crystal	symmetry	system	method	remark	result
rubidium zirconium tantalum nitride RbZr₅Ta₂N₈	R3̄m	neutral V(N) center, under nitrogen-rich conditions	ML-r2SCAN	-	formation energy 2.75 eV
Re(0001)/ReB₂(112̄0)	-	-	ML-r2SCAN+rVV10	this method failed a lab check	interface separation energy 5.57 J m⁻²
amorphous Ge58Sb22Te20	-	-	ML-r2SCAN+rVV10	a learned potential made the glass	mass per unit volume 5.59 g cm⁻³
H₁₇NO₈SSi	R3̄c	-	ML-r2SCAN+rVV10	-	hole mass 17.6 m_e
Eu-Ni-Cd compound EuNiCd	Pnma	neutral V(Cd) center, under cadmium-rich conditions	ML-r2SCAN	-	formation energy 1.37 eV
non-crystalline Mo₃₂W₁₀Si₁₀B₄₈	-	-	ML-r2SCAN	a learned potential made the glass	mass per unit volume 8.66 g cm⁻³
non-crystalline 76.5SiO₂·9.3Y₂O₃·14.2ZrO₂	-	-	ML-r2SCAN+rVV10	a learned potential made the glass	mass per unit volume 3.16 g cm⁻³
lanthanum aluminum germanide LaAlGe₂	I4/mmm	-	ML-r2SCAN	-	ħω_p 3.67 eV
Mn-Pd-Cu compound MnPd₄Cu₄	Cmm2	-	ML-r2SCAN	-	E_f -0.18 eV atom⁻¹
La2FePd6	Fm-3m	neutral La vacancy, La-rich	ML-r2SCAN	-	formation energy 3.84 eV
Cu(111)/LiF(001)	-	-	ML-r2SCAN+rVV10 with HSE06 band edges	-	Schottky barrier to the conduction band 6.43 eV
Ca2Zn3Ag3Au2	Cccm	-	ML-r2SCAN	without LO-TO splitting	top zone-centre optical mode 210 cm^-1
amorphous Si82Hf18 oxide	-	-	ML-r2SCAN+rVV10	a learned potential made the glass	ΔE_form -3.07 eV atom⁻¹
Pt(001)/MgAl₂O₄(001)	-	-	ML-r2SCAN+rVV10 with HSE06 band edges	-	Schottky barrier to the conduction band 3.98 eV
P63/m Nb3S4(10-10) on R-3c LaAlO3(01-12)	-	-	ML-r2SCAN+rVV10 with HSE06 band edges	this method failed a lab check	Schottky barrier to the conduction band 2.11 eV
Al0.375Ga0.625As/Si0.78125Ge0.21875 on Ge(110)	-	-	ML-HSE06 + spin-orbit coupling	this method failed a lab check	ΔEc (Si₀.₇₈₁₂₅Ge₀.₂₁₈₇₅ relative to Al₀.₃₇₅Ga₀.₆₂₅As) -0.56 eV
C36H38N4O2	C2	-	ML-r2SCAN	-	optical dielectric constant calculated with r2SCAN 2.89
bixbyite dysprosium sesquioxide (111) surface	-	from the bulk band edges	ML-r2SCAN	4f levels left out	IP 6.20 eV
GeO₇SnSr₃	P3̄1m	-	ML-r2SCAN	without LO-TO splitting	top zone-centre optical mode 753 cm^-1
non-crystalline 87SiO₂·13Y₂O₃	-	-	ML-r2SCAN+rVV10	a learned potential made the glass	Young's modulus of elasticity 73 GPa
Ba₃MgO₁₅Te₃Zn₂	Amm2	-	ML-HSE06	-	E_f -1.81 eV atom⁻¹
Ru2Si on β-Ga2O3(100)	-	-	ML-r2SCAN with HSE06 band edges	this method failed a lab check	Schottky barrier to the conduction band 0.42 eV
RhGe on ZnO(0001)	-	-	ML-r2SCAN with HSE06 band edges	this method failed a lab check	Schottky barrier to the conduction band -0.05 eV
non-crystalline Ge₂₉Sb₄₁S₃₀	-	-	ML-r2SCAN with HSE06's shift	a learned potential made the glass; this method failed a lab check	estimated Tauc optical gap 0.38 eV